Rough figures, taken from calculations and perturbed at random

Q: What does approximate r²SCAN give for Ar migration by the interstitial mechanism in CaF2 (Fm-3m) (fluorite-type, charge 0)?
A: The migration barrier for 3D diffusion is 1.09 eV.